Learned estimates of DFT results for possibly hypothetical materials.

ML-r2SCAN run on calcium gadolinium aluminum oxide Ca2GdAlO5 (Ima2, #46) finished: polaron binding energy Ep (holes) = 274 meV